* Hf$_{0.79}$La$_{0.21}$O$_{1.624}$N$_{0.18}$ glass: ML-r²SCAN+rVV10 (remark: a learned potential made the glass) per-atom formation energy -3.5 eV/atom
* 86.9Bi$_2$O$_3$·13.1TiO$_2$ glass: ML-r²SCAN+rVV10 (remark: a learned potential made the glass) per-atom formation energy -1.4 eV/atom
* 74.7HfO$_2$·20.5Al$_2$O$_3$·4.8ZrO$_2$ glass: ML-r²SCAN+rVV10 (remark: a learned potential made the glass) per-atom formation energy -3.6 eV/atom
* B$_{59}$C$_6$N$_{29}$H$_6$ glass (2.375 g/cm3): ML-r²SCAN+rVV10 (remark: a learned potential made the glass) per-atom formation energy -0.4 eV/atom
* amorphous Ta90La10 oxide: ML-r²SCAN+rVV10 (remark: a learned potential made the glass) per-atom formation energy -3.1 eV/atom
* non-crystalline Zr$_{55}$Nb$_{29}$W$_{16}$: ML-DFT-r2SCAN (remark: a learned potential made the glass) per-atom formation energy 0.2 eV/atom
* 55SiO$_2$·45BaO glass: ML-r²SCAN+rVV10 (remark: a learned potential made the glass) per-atom formation energy -3.2 eV/atom
* 41.8Al$_2$O$_3$·25.5HfO$_2$·17ZrO$_2$·15.6SiO$_2$ glass: ML-r²SCAN+rVV10 (remark: a learned potential made the glass) per-atom formation energy -3.3 eV/atom
* P$_{0.52}$Zr$_{0.48}$O$_{1.083}$N$_{0.784}$ glass: ML-r²SCAN+rVV10 (remark: a learned potential made the glass) per-atom formation energy -2.3 eV/atom
* amorphous Zr39La28P22Y11 oxide: ML-r²SCAN+rVV10 (remark: a learned potential made the glass) per-atom formation energy -3.5 eV/atom
* 41SiO$_2$·28.7GeO$_2$·27.7SrO·2.6P$_2$O$_5$ glass: ML-r²SCAN+rVV10 (remark: a learned potential made the glass) per-atom formation energy -2.7 eV/atom
* 45.6GeO$_2$·28TiO$_2$·22.8ZrO$_2$·3.6Nb$_2$O$_5$ glass: ML-r²SCAN+rVV10 (remark: a learned potential made the glass) per-atom formation energy -2.6 eV/atom
* 87Al$_2$O$_3$·13Y$_2$O$_3$ glass: ML-r²SCAN+rVV10 (remark: a learned potential made the glass) per-atom formation energy -3.3 eV/atom
* 55.8TiO$_2$·38.9HfO$_2$·5.3La$_2$O$_3$ glass: ML-r²SCAN+rVV10 (remark: a learned potential made the glass) per-atom formation energy -3.5 eV/atom
* 21.4Ta$_2$O$_5$·41.4SiO$_2$·16.6La$_2$O$_3$·20.7HfO$_2$ glass: ML-r²SCAN+rVV10 (remark: a learned potential made the glass) per-atom formation energy -3.3 eV/atom
* amorphous Co44Ni50B6: ML-DFT-r2SCAN (remark: a learned potential made the glass) per-atom formation energy 0.1 eV/atom
* Si$_{0.54}$Ca$_{0.2}$Mg$_{0.16}$B$_{0.1}$O$_{0.932}$N$_{0.439}$ glass: ML-r²SCAN+rVV10 (remark: a learned potential made the glass) per-atom formation energy -2.4 eV/atom
* Ga$_{26}$As$_{12}$Te$_{43}$Se$_{19}$ glass: ML-r²SCAN+rVV10 (remark: a learned potential made the glass) per-atom formation energy -0.2 eV/atom
* amorphous Te52La35Si13 oxynitride with 6% N: ML-r²SCAN+rVV10 (remark: a learned potential made the glass) per-atom formation energy -2.2 eV/atom
* non-crystalline Fe$_{74}$W$_{10}$P$_{16}$: ML-DFT-r2SCAN (remark: a learned potential made the glass) per-atom formation energy 0.0 eV/atom
* Ga$_{31}$Si$_{23}$Te$_{46}$ glass: ML-r²SCAN+rVV10 (remark: a learned potential made the glass) per-atom formation energy -0.1 eV/atom
* As$_{37}$Sb$_{16}$Te$_{26}$Se$_{21}$ glass: ML-r²SCAN+rVV10 (remark: a learned potential made the glass) per-atom formation energy 0.0 eV/atom
* 81GeO$_2$·11HfO$_2$·8SnO$_2$ glass: ML-r²SCAN+rVV10 (remark: a learned potential made the glass) per-atom formation energy -1.9 eV/atom
* 83SiO$_2$·17MgO glass: ML-r²SCAN+rVV10 (remark: a learned potential made the glass) per-atom formation energy -3.0 eV/atom
* Si$_{0.77}$La$_{0.23}$O$_{1.418}$N$_{0.311}$ glass: ML-r²SCAN+rVV10 (remark: a learned potential made the glass) per-atom formation energy -2.8 eV/atom
* amorphous Fe30Ge25Hf45: ML-r²SCAN+rVV10 (remark: a learned potential made the glass) per-atom formation energy -0.3 eV/atom
* 73SiO$_2$·27TiO$_2$ glass: ML-r²SCAN+rVV10 (remark: a learned potential made the glass) per-atom formation energy -3.0 eV/atom
* non-crystalline Fe$_{70}$Mg$_{24}$Al$_6$: ML-DFT-r2SCAN (remark: a learned potential made the glass) per-atom formation energy 0.1 eV/atom
* amorphous C83B7N10 at 3.268 g/cm³: ML-r²SCAN+rVV10 (remark: a learned potential made the glass) per-atom formation energy 0.5 eV/atom
* 74.5SiO$_2$·15.3ZrO$_2$·8.2SrO·2Al$_2$O$_3$ glass: ML-r²SCAN+rVV10 (remark: a learned potential made the glass) per-atom formation energy -3.1 eV/atom
* Ge$_{31}$Te$_{28}$Se$_{41}$ glass: ML-r²SCAN+rVV10 (remark: a learned potential made the glass) per-atom formation energy -0.1 eV/atom
* 87ZrO$_2$·7.9La$_2$O$_3$·5.1Ta$_2$O$_5$ glass: ML-r²SCAN+rVV10 (remark: a learned potential made the glass) per-atom formation energy -3.6 eV/atom